Machine-learning estimates, not calculations

When CsCl-type ThTe(110) covered by cubic V3Sb(110) is calculated with estimated r2SCAN+rVV10, the work of separation W_sep is 2.97 J m-2.